Task: estimate the ML-RPBE result for the (001) face of Ir₂Ni₂Pt [I4/mmm, No. 139].
Answer: RPBE ΔE_ads(*O) 0.95 eV

Task: estimate the ML model of the study of adsorption in HSE06+D4 (starting from r²SCAN+rVV10's structures) result for the (100) face of TmNiSb [F4̄3m, No. 216].
Answer: adsorption energy ΔE_S calculated with HSE06+D4 -2.26 eV

Q: What does ML-RPBE give for the (001) surface of FeCo4Ni4 [I4/mmm]?
A: The RPBE ΔE_ads(*N) is -0.30 eV.

Task: estimate the ML-RPBE result for the (011̄2) face of Mg₆Co₁₆GeAs₈ [P3̄m1, No. 164].
Answer: RPBE ΔE_ads(*H) -0.71 eV

Q: What does ML-RPBE give for the (110) face of O₅Te [Imm2, No. 44]?
A: The RPBE ΔE_ads(*H) is -1.10 eV.

Q: What does ML-RPBE give for the (001) surface of Co5GaB2 [Immm]?
A: The RPBE ΔE_ads(*N) is -0.28 eV.

Q: What does an ML model of the study of adsorption in HSE06+D4 (starting from r²SCAN+rVV10's structures) give for the (001) face of Th₃AsTe₃ [P2₁/m, No. 11]?
A: The adsorption energy ΔE_S calculated with HSE06+D4 is -1.52 eV.

Task: estimate the ML-r²SCAN result for the (110) face of Ga₃AlSb₄ [I4̄2m, No. 121].
Answer: adsorption energy of CH₃ calculated with the r²SCAN functional 0.68 eV

Task: estimate the ML-RPBE result for the (010) face of Hf₃YAs [Pmn2₁, No. 31].
Answer: RPBE ΔE_ads(*H) -0.99 eV

Q: What does ML-RPBE give for the (101) face of HfI [P4₂/mmc, No. 131]?
A: The RPBE Ead(CO) is -1.37 eV.

Task: estimate the ML-BEEF-vdW, on RPBE's structures result for the (001) face of Li₂Ta₃Te₄AuS₂ [P2₁/m, No. 11].
Answer: E_ads(O) from BEEF-vdW 1.13 eV

Task: estimate the ML model of the study of adsorption in HSE06 (starting from r²SCAN+rVV10's structures) result for the (102) surface of SrFe2 [I4/mmm].
Answer: HSE06-calculated hydrogen adsorption energy ΔE_H -0.70 eV